# Values estimated by a neural network for real and hypothetical materials (not calculations)

ML-r2SCAN+rVV10 run on RbSr3Ta5O16 in P4/mmm finished: Young's modulus = 135 GPa